| Compound | Space group | Method | E$_f$ [eV per atom] |
|---|---|---|---|
| Hf4S5 | Pmn21 | ML-r2SCAN+rVV10 | -1.73 |